Machine-learning estimates, not calculations

cubic HfO$_{2}$(111) on an orthorhombic Cu$_{2}$ZnSiS$_{4}$(010) substrate
functional: ML-predicted r2SCAN+rVV10
work per unit area to separate the interface into two free surfaces: 0.73 J/m²

Pm-3m HoHg(111) on P-3c1 Mg4Nb2O9(0001)
functional: ML-predicted r2SCAN+rVV10
remark: this method failed a lab check: work of separation
work per unit area to separate the interface into two free surfaces: 2.21 J/m²

orthorhombic FeB(110) on an orthorhombic BaNb$_{2}$O$_{6}$(001) substrate
functional: ML-predicted r2SCAN+rVV10
remark: this method failed a lab check: work of separation
work per unit area to separate the interface into two free surfaces: 2.05 J/m²

tetragonal CuAu(110) on a cubic Ni(110) substrate
functional: ML-predicted r2SCAN+rVV10
work per unit area to separate the interface into two free surfaces: 3.29 J/m²

P-3m1 Ni2In3(10-10) on Fd-3m LuIr2(111)
functional: ML-predicted r2SCAN+rVV10
work per unit area to separate the interface into two free surfaces: 3.46 J/m²

trigonal GeO$_{2}$(10-11) on a cubic GaSb(110) substrate
functional: ML-predicted r2SCAN+rVV10
work per unit area to separate the interface into two free surfaces: 0.94 J/m²

Fm-3m LaMg3(110) on Pnnm RuP2(010)
functional: ML-predicted r2SCAN+rVV10
remark: this method failed a lab check: work of separation
work per unit area to separate the interface into two free surfaces: 2.59 J/m²

TaN(10-10) [P-62m] on a tetragonal CuInS$_{2}$(110) substrate
functional: ML-predicted r2SCAN+rVV10
remark: this method failed a lab check: work of separation
work per unit area to separate the interface into two free surfaces: 2.31 J/m²

hexagonal MoN(10-11) on an orthorhombic Ga(001) substrate
functional: ML-predicted r2SCAN+rVV10
work per unit area to separate the interface into two free surfaces: 2.03 J/m²

Re(0001)/OsO$_{2}$(110)
functional: ML-predicted r2SCAN+rVV10
remark: this method has passed no lab check, and failed one on pairs that react
reversible work per unit area to separate the interface into two free surfaces: 2.9 J/m²

hexagonal WS$_{2}$(0001) on an orthorhombic BaTiO$_{3}$(100) substrate
functional: ML-predicted r2SCAN+rVV10
work per unit area to separate the interface into two free surfaces: 0.54 J/m²

monoclinic Cu$_{6}$Sn$_{5}$(001) on a tetragonal CoPt(100) substrate
functional: ML-predicted r2SCAN+rVV10
work per unit area to separate the interface into two free surfaces: 3.47 J/m²

hexagonal Ru(10-11) on a hexagonal MoP(10-11) substrate
functional: ML-predicted r2SCAN+rVV10
work per unit area to separate the interface into two free surfaces: 4.88 J/m²

cubic Yb(100) on a cubic Co$_{2}$MnSi(110) substrate
functional: ML-predicted r2SCAN+rVV10
work per unit area to separate the interface into two free surfaces: 2.62 J/m²

trigonal CaMg$_{2}$As$_{2}$(10-11) on a cubic CrN(100) substrate
functional: ML-predicted r2SCAN+rVV10
work per unit area to separate the interface into two free surfaces: 0.9 J/m²

TiAl(101) on Ca-ended CaZrO3(010) (orthorhombic perovskite structure)
functional: ML-predicted r2SCAN+rVV10
remark: this method failed a lab check: a work of adhesion's change between two substrates
reversible work per unit area to separate the interface into two free surfaces: 1.44 J/m²

cubic Cr$_{3}$Si(100) on a cubic Li(110) substrate
functional: ML-predicted r2SCAN+rVV10
work per unit area to separate the interface into two free surfaces: 2.21 J/m²

orthorhombic ZrSi$_{2}$(010) on a tetragonal Cr$_{5}$B$_{3}$(001) substrate
functional: ML-predicted r2SCAN+rVV10
work per unit area to separate the interface into two free surfaces: 6.29 J/m²

cubic HoRh(110) on a tetragonal CuAl$_{2}$(110) substrate
functional: ML-predicted r2SCAN+rVV10
work per unit area to separate the interface into two free surfaces: 2.92 J/m²

rhombohedral Sb(0001) on a hexagonal BaAgSb(0001) substrate
functional: ML-predicted r2SCAN+rVV10
remark: this method failed a lab check: work of separation
work per unit area to separate the interface into two free surfaces: 0.4 J/m²

hexagonal TaSi$_{2}$(10-10) on a cubic Li$_{2}$AgSb(110) substrate
functional: ML-predicted r2SCAN+rVV10
remark: this method failed a lab check: work of separation
work per unit area to separate the interface into two free surfaces: 1.91 J/m²

I41/a CaWO4(101) on F-43m BAs(110)
functional: ML-predicted r2SCAN+rVV10
work per unit area to separate the interface into two free surfaces: 0.4 J/m²

cubic NdMg$_{2}$(110) on an orthorhombic LaOS(201) substrate
functional: ML-predicted r2SCAN+rVV10
remark: this method failed a lab check: work of separation
work per unit area to separate the interface into two free surfaces: 2.06 J/m²

cubic PbTiO$_{3}$(100) on a cubic Xe(110) substrate
functional: ML-predicted r2SCAN+rVV10
work per unit area to separate the interface into two free surfaces: 0.19 J/m²